{"formula": "glassy Sn–Al–O (21.7 at.% Sn, 13.9 at.% Al and 64.3 at.% O)", "xc": "ML-r2SCAN+rVV10", "remark": "a learned potential made the glass", "density [g/cm³]": 5.6}